Estimated by a model fitted to DFT

Compound; Theory; Remark; Work of separation W_sep [J/m²]
hexagonal V2AlC(0001)/monoclinic HfS3(001); estimated r2SCAN+rVV10; this method failed a lab check: work of separation; 3.41
R-3m As(0001) on Immm RbO(011); estimated r2SCAN+rVV10; this method failed a lab check: work of separation; 0.32
orthorhombic Cu2SnTe3(010)/cubic NdSe(100); estimated r2SCAN+rVV10; -; 0.93
Pm-3m VIr3(110) on Pm-3m ZrRu(110); estimated r2SCAN+rVV10; -; 5.3
hexagonal TaSi2(0001)/fcc Cu(100); estimated r2SCAN+rVV10; -; 3.55
antiperovskite Ti3InN(110)/β-W(110); estimated r2SCAN+rVV10; -; 5.29
Im-3m Fe(110) on C2/m Nb2Se(100); estimated r2SCAN+rVV10; -; 3.05
monoclinic CoGe(110)/fergusonite GdNbO4(110); estimated r2SCAN+rVV10; this method failed a lab check: work of separation; 1.06